compound, space group, method, Debye temperature of the mean phonon frequency [K]
Mn3Ga2N, P4132, ML-r2SCAN, 441
Fe2 O5 Sr3, Cmmm, ML-r2SCAN+U, 503